Neural-network predictions (not calculations):

ML-r2SCAN+U gives Cs2KCrF6 (Fm-3m, #225) (remark: without LO-TO splitting) a highest phonon wavenumber at q = 0 (without LO–TO splitting) of 544 cm^-1.

ML-r²SCAN predicts that BaMgZnGa (R3m, #160) has a bulk modulus of 35.4 GPa.

ML-HSE06 predicts that YSnOSe2 (P4/mmm, #123) has a predicted bandgap energy of 0.00 eV.

ML-r2SCAN+rVV10 and PBEsol+U predicts that Rb2Ta2Cu4TeSe7 (Pm) has an optical permittivity ε_opt of 6.12.

ML-PBEsol gives AlSb (Fm-3m) a bulk modulus of 68 GPa.

ML-r2SCAN+rVV10 with HSE06 band edges predicts that the trigonal SrSb2O6 (11-20)/orthorhombic AlInN2 (010) [wurtzite (10-10)] heterojunction has a valence band step from AlInN2 to SrSb2O6 of -2.09 eV.

ML-r2SCAN+rVV10 predicts that the (210) surface of Cu3TiS4 (P-43m) has a workfunction of 5.52 eV.

ML-HSE06 + SOC predicts that the In0.0625Ga0.9375P0.125Sb0.875/In0.4375Al0.125Ga0.4375As heterojunction (substrate: InAs(001)) (remark: this method failed a lab check) has a conduction band step from In0.0625Ga0.9375P0.125Sb0.875 to In0.4375Al0.125Ga0.4375As of -0.54 eV.

ML-r2SCAN+rVV10 with HSE06 band edges gives the tetragonal SrO2 (001)/tetragonal CuAlSe2 (110) heterojunction a valence band step from CuAlSe2 to SrO2 of -1.34 eV.

ML-r²SCAN predicts that Cd3Pd on amorphous Al2O3 (remark: a learned potential made the glass; this method failed a lab check) has an effective gate work function φm,eff of 3.94 eV.

ML-r2SCAN+rVV10 predicts that bilayer Cd2Al2Te5 (remark: this method failed a lab check) has a W_sep of 0.247 J/m^2.

ML-PBEsol gives SrLa2MgN (P4/mmm) a resistivity ρ at 300 K of 60 micro-ohm cm.

ML-r2SCAN+U+rVV10 predicts that Rb4Mn2Cd2FeCl15 (P4/n) has an electron effective mass m* of 11.0 mₑ.

an ML model of an optimally tuned hybrid with spin-orbit coupling predicts that SrZnSnO4 (Imma) has a predicted bandgap energy of 4.12 eV.

ML-r²SCAN gives Ni3As (P6322, #182) a Drude plasma frequency of 3.61 eV.

ML-r2SCAN+D4 predicts that Sn4Se7 (R-3, #148) has a shear modulus G of 15.3 GPa.

ML-HSE06 + SOC predicts that the Cd0.6875Mg0.3125S0.75Se0.25/Hg0.1875Cd0.125Mg0.6875Se heterojunction (substrate: Al0.9375Ga0.0625As(001)) (remark: this method failed a lab check) has a conduction band step from Cd0.6875Mg0.3125S0.75Se0.25 to Hg0.1875Cd0.125Mg0.6875Se of 0.07 eV.

ML-r²SCAN gives NbMoIr2 (P4/mmm, #123) a shear modulus G of 154 GPa.

ML-r²SCAN gives N and Ca on each other's sites in Ca2La7Mg2GeN3 (P4/mbm) (charge: 0) a formation energy of a close antisite pair of 3.94 eV.

ML-r2SCAN+rVV10 with HSE06 band edges gives monoclinic BiS2 (10-1) with a hexagonal Ta2GaC (0001) overlayer (remark: this method failed a lab check) a ΦBn of 0.78 eV.

ML-r2SCAN+rVV10 predicts that CsNdCdTe3 (F-43m, #216) (temperature: 300) has an isotopically pure average lattice thermal conductivity at 300 K (r2SCAN, BTE) of 0.82 W m⁻¹ K⁻¹.

ML-r²SCAN predicts that the W3Hf–amorphous Al2O3 interface, with 4.5 interfacial O atoms per nm² (remark: a learned potential made the glass) has an unrelaxed Wad of 2.62 J/m^2.

ML-HSE06 + SOC gives the GaSb0.5As0.5/AlSb0.1875P0.8125 heterojunction (substrate: GaAs0.5Sb0.5(110)) (remark: this method failed a lab check) a valence band step from AlP0.8125Sb0.1875 to GaAs0.5Sb0.5 of 0.70 eV.

ML-r2SCAN+rVV10 with HSE06 band edges predicts that P4/mmm NbRu(101) on R-3 BaSnF6(11-20) (remark: this method failed a lab check) has a ΦBn of 0.80 eV.